Surrogate-model predictions

ML-r2SCAN+rVV10 predicts that IrO2(110) with a Ca(110) overlayer has an ideal work of separation (W_sep) of 4.52 J/m^2.
ML-r2SCAN+rVV10 gives Pm-3m TmIn3(100) on Pm-3m LaCd(100) an ideal work of separation (W_sep) of 2.11 J/m^2.
ML-r2SCAN+rVV10 predicts that ScPdSb(110) with a Pb(100) overlayer (remark: this method failed a lab check: work of separation) has an ideal work of separation (W_sep) of 1.28 J/m^2.
ML-r2SCAN+rVV10 predicts that BeTe(111)B with a Ta2C(0001) overlayer (remark: this method failed a lab check: work of separation) has an ideal work of separation (W_sep) of 2.05 J/m^2.
ML-r2SCAN+rVV10 gives Pnma PtSi(100) on P4/nmm LaOF(001) (remark: this method failed a lab check: work of separation) an ideal work of separation (W_sep) of 1.01 J/m^2.
ML-r2SCAN+rVV10 predicts that Fm-3m PaN(100) on P4/mmm CuAu(110) has an ideal work of separation (W_sep) of 2.64 J/m^2.
ML-r2SCAN+rVV10 predicts that trigonal La2O3(01-11) with a PdGe(011) overlayer (remark: this method failed a lab check: work of separation) has an ideal work of separation (W_sep) of 1.04 J/m^2.
ML-r2SCAN+rVV10 predicts that Pm-3m BaZrO3(100) on F-43m LuNiSb(110) has an ideal work of separation (W_sep) of 1.67 J/m^2.
ML-r2SCAN+rVV10 gives CaZn2As2(10-11) with a ThN(100) overlayer (remark: this method failed a lab check: work of separation) an ideal work of separation (W_sep) of 1.06 J/m^2.
ML-r2SCAN+rVV10 gives TiSe(10-10) with a TaS2(0001) overlayer an ideal work of separation (W_sep) of 0.4 J/m^2.
ML-r2SCAN+rVV10 gives PdCoO2(01-12) with an Ag(110) overlayer an ideal work of separation (W_sep) of 1.56 J/m^2.
ML-r2SCAN+rVV10 predicts that AlInAs2(100) [zincblende (110)] with a RhSi(110) overlayer (remark: this method failed a lab check: work of separation) has an ideal work of separation (W_sep) of 1.43 J/m^2.
ML-r2SCAN+rVV10 predicts that CaSO4(100) with a LuVO4(100) overlayer has an ideal work of separation (W_sep) of 1.23 J/m^2.
ML-r2SCAN+rVV10 predicts that Ti3Al(0001) with a SiTe2(0001) overlayer has an ideal work of separation (W_sep) of 2.51 J/m^2.
ML-r2SCAN+rVV10 predicts that Yb3Si5(10-11) with a V3Sb(100) overlayer has an ideal work of separation (W_sep) of 2.85 J/m^2.
ML-r2SCAN+rVV10 gives KCl(100) with a WC(10-10) overlayer (remark: this method failed a lab check: work of separation) an ideal work of separation (W_sep) of 0.39 J/m^2.